Surrogate-model predictions

Crystal, Symmetry, System, Functional, Remark, Result
ZnSe, F-43m, "Ge migration by the vacancy mechanism, zinc-blende, on Zn's site, paired with a vacancy of Zn, charge 0", ML-r2SCAN, -, activation energy for migration 1.76 eV
cubic diamond (C), -, B on C's site next to interstitial Cr, ML-predicted HSE06, shallow levels aren't counted, transition level below conduction band (0/-1) 0.26 eV
monoclinic HfO2, P21/c, substitutional N on the O site and interstitial Hf on neighbouring sites, ML-estimated HSE06, -, association energy for N_O(-1) + Hf_i(0) → N_O–Hf_i(-1) 0.5 eV
monoclinic Ga2O3, -, C on Ga's site next to K on Ga's site, ML-predicted HSE06, -, binding energy (positive if they attract) (C_Ga(+1) + K_Ga(+1) → C_Ga–K_Ga(+2)) 1.43 eV
zinc-blende ZnS, -, complex of substitutional La on the Zn sublattice and a Re_Zn substitution, ML-predicted HSE06, -, binding energy for La_Zn(+1) + Re_Zn(-1) → La_Zn–Re_Zn(0) 0.61 eV
α-quartz SiO2, P3221, Zr in place of one Si atom beside a Nb_Si substitution, estimated HSE06, shallow levels aren't counted, 0/-1 thermodynamic level below the CBM 2.05 eV
tetragonal SnO, -, complex of the Be_Sn substitutional defect and one N atom in place of a host O atom at nearest-neighbour separation, ML-predicted HSE06, shallow levels aren't counted, E(0/-1) − E_VBM 0.26 eV
rock-salt MgO, -, La_Mg-V_Mg complex, estimated HSE06, shallow levels aren't counted, 0/-1 thermodynamic level (from VBM) 0.81 eV
4H-SiC, -, Mg_Si-S_C complex, estimated HSE06, -, fixed-charge binding energy (q = +1) 1.86 eV
wurtzite ZnO, -, Ta on the Zn sublattice next to an interstitial Li atom, ML-predicted HSE06, shallow levels aren't counted, transition level for +3/+2 relative to the VBM 1.72 eV
monoclinic ZrO2, -, Ta_Zr-Cr_i pair, ML-predicted HSE06, shallow levels aren't counted, transition level above valence band (+3/+2) 2.57 eV
bulk 2H-MoS2, -, iron on the molybdenum site next to an O_S substitution, ML-predicted HSE06, -, complex binding energy with E_F at mid-gap 0.01 eV
diamond-cubic germanium, -, interstitial vanadium adjacent to interstitial fluorine, ML-hybrid DFT (HSE06), -, binding energy (positive if they attract) (Fermi level at the valence band's top) 0.71 eV
zinc-blende GaAs, -, nearest-neighbor pair of a K_i interstitial and a Fe interstitial, ML-predicted HSE06, shallow levels aren't counted, transition level above valence band (+2/+1) 0.44 eV
c-In2O3, -, nearest-neighbour pair of a vacant In site and a single Zn atom replacing In, ML-estimated HSE06, shallow levels aren't counted, E(-1/-4) − E_VBM 2.58 eV
wurtzite GaN, -, Sn on Ga's site next to interstitial Be, estimated HSE06, -, energy gain upon Sn_Ga(+1) + Be_i(+2) → Sn_Ga–Be_i(+3) -1.06 eV